Q: What does ML-r²SCAN give for Ti and N on each other's sites in Mg2Ti3N2 [P63/mmc] (charge: 0)?
A: The energy to exchange two nearby atoms is 6.5 eV.

Q: What does ML-r²SCAN give for P and Ca on each other's sites in Ca3(PO4)2 [P-1] (charge: 0)?
A: The energy to exchange two nearby atoms is 5.4 eV.

Q: What does ML-r²SCAN give for the interchange of one Bi atom and one Nb atom in Bi4Nb2O11 [P-1] (charge: 0)?
A: The energy to exchange two nearby atoms is 1.8 eV.

Task: estimate the ML-r²SCAN result for the interchange of one Nb atom and one S atom in Nb2S [Fmm2] (charge: 0).
Answer: energy to exchange two nearby atoms 3.5 eV

Task: estimate the ML-r²SCAN result for the interchange of one Cr atom and one Ta atom in Be2CrTaN4 [P2/m] (charge: 0).
Answer: energy to exchange two nearby atoms -0.7 eV

Task: estimate the ML-r2SCAN+U result for the interchange of one Mn atom and one Zr atom in Pr2MnZrO6 [P21/c] (charge: 0).
Answer: energy to exchange two nearby atoms 0.8 eV

Task: estimate the ML-r2SCAN+rVV10 result for the interchange of one As atom and one P atom in ordered AlP0.25As0.75 [P-43m] (charge: 0).
Answer: energy to exchange two nearby atoms -0.1 eV

Q: What does ML-r²SCAN give for the interchange of one Ni atom and one Si atom in CaNi2Si [Pnma] (charge: 0)?
A: The energy to exchange two nearby atoms is 1.6 eV.

Task: estimate the ML-r²SCAN result for the interchange of one Fe atom and one Ni atom in NiFe3 [Pm-3m] (charge: 0).
Answer: energy to exchange two nearby atoms 0.1 eV

Task: estimate the ML-r²SCAN result for the interchange of one Cr atom and one Mg atom in Mg2CrCo5B2 [P4/mbm] (charge: 0).
Answer: energy to exchange two nearby atoms 0.4 eV

Q: What does ML-r²SCAN give for the interchange of one Al atom and one Zr atom in Zr3Al4C6 [R-3m] (charge: 0)?
A: The energy to exchange two nearby atoms is 3.2 eV.

Task: estimate the ML-r²SCAN result for the interchange of one W atom and one Ca atom in CaGeWO6 [P-31c] (charge: 0).
Answer: energy to exchange two nearby atoms 5.3 eV

Q: What does ML-r²SCAN give for the interchange of one B atom and one S atom in V6BS2 [C2/m] (charge: 0)?
A: The energy to exchange two nearby atoms is 1.9 eV.

Q: What does ML-r²SCAN give for the interchange of one Zn atom and one Cu atom in Cu2ZnO4 [I41/a] (charge: 0)?
A: The energy to exchange two nearby atoms is 1.8 eV.

Task: estimate the ML-r2SCAN+rVV10 result for Sb and Al on each other's sites in ZnAlSbTe [Pmm2] (charge: 0).
Answer: energy to exchange two nearby atoms 2.2 eV

Q: What does ML-r²SCAN give for the interchange of one Pt atom and one Ga atom in Ca3Pt7Ga2 [R-3m] (charge: 0)?
A: The energy to exchange two nearby atoms is 1.2 eV.

Task: estimate the ML-r²SCAN result for the interchange of one Ca atom and one Sr atom in ordered Sr1.5Ca0.5CuO4 [Cmme] (charge: 0).
Answer: energy to exchange two nearby atoms 0.1 eV

Q: What does ML-r²SCAN give for the interchange of one Sr atom and one Rh atom in Sr6RhGa2 [P-62m] (charge: 0)?
A: The energy to exchange two nearby atoms is 2.4 eV.

Task: estimate the ML-r²SCAN result for the interchange of one Ge atom and one Sn atom in ordered ZnSn0.5Ge0.5P2 [I-4] (charge: 0).
Answer: energy to exchange two nearby atoms 0.0 eV

Q: What does ML-r²SCAN give for the interchange of one Tl atom and one Sc atom in Sc4TlS2 [Cmcm] (charge: 0)?
A: The energy to exchange two nearby atoms is 3.1 eV.

Task: estimate the ML-r²SCAN result for the interchange of one Pb atom and one Sc atom in PbSc2S4 [Fd-3m] (charge: 0).
Answer: energy to exchange two nearby atoms 1.0 eV

Q: What does ML-r2SCAN+rVV10 give for the interchange of one C atom and one Te atom in CTe [P-3m1] (charge: 0)?
A: The energy to exchange two nearby atoms is 4.4 eV.

Q: What does ML-r²SCAN give for O and Nb on each other's sites in Nb9In2C4O9 [I-4m2] (charge: 0)?
A: The energy to exchange two nearby atoms is 7.1 eV.

Task: estimate the ML-r²SCAN result for the interchange of one Ni atom and one Ti atom in Ti3Ni [P63/mmc] (charge: 0).
Answer: energy to exchange two nearby atoms 1.0 eV